Estimated by a model fitted to DFT

Crystal; System; Theory; Remark; CBM-referenced depth of ε(-1/-2) [eV]
θ-Al2O3; Zn at a site normally held by Al and a single F interstitial on neighbouring sites; surrogate HSE06; shallow levels aren't counted; 4.35